Neural-network predictions for materials that may not exist (not first-principles results)

When Gd4AgSb3O12 (space group Im-3m) is calculated with ML-HSE06, the estimated band gap is 0.49 eV.
We ran ML-HSE06 on C₁₄H₁₂ClN₃OSe (space group P1̄, #2) and found that its estimated band gap is 3.20 eV.
We ran ML-HSE06 on Pt₁₂Nb₂Ti₉Hf (space group Pm3̄m, #221) and found that its estimated band gap is 0.00 eV.
We ran ML-HSE06 on BiZrO2N (space group R-3m) and found that its estimated band gap is 2.49 eV.
When C₁₇H₁₆ClZnN₃O₂ (space group P2₁, #4) is calculated with ML-HSE06, the estimated band gap is 3.95 eV.
We ran ML-HSE06 on Mg4In5Al (space group P4/m) and found that its estimated band gap is 0.00 eV.
We ran ML-HSE06 on BiAlNi₂Zr₂ (space group I4̄2d, #122) and found that its estimated band gap is 0.68 eV.
We ran ML-HSE06 on CoCe₂Cs₂O₆ (space group C2/m, #12) and found that its estimated band gap is 3.24 eV.
We ran ML-HSE06 on Bi₃Al₃Ca₄Sr₂Sb₃ (space group P4mm, #99) and found that its estimated band gap is 0.00 eV.
When Bi₂O₂Te (space group P3̄m1, #164) is calculated with ML-HSE06, the estimated band gap is 0.55 eV.
When ZrFe₂₄Sr₇O₃₂ (space group Im3̄, #204) is calculated with ML-HSE06, the estimated band gap is 1.55 eV.
When Mg₄YSb₄O₆F₁₁ (space group R3̄m, #166) is calculated with ML-HSE06, the estimated band gap is 4.62 eV.
We ran ML-HSE06 on RbGeOF₃ (space group P2₁/c, #14) and found that its estimated band gap is 6.19 eV.
We ran ML-HSE06+D3 on HfCu₂N₆ (space group R3̄, #148) and found that its estimated band gap is 1.97 eV.
When Be6Cr3CuP2N12 (space group C2) is calculated with ML-HSE06, the estimated band gap is 1.02 eV.
When H₁₆C₂₀IO₁₆F₃ (space group P2₁/c, #14) is calculated with ML-HSE06, the estimated band gap is 3.51 eV.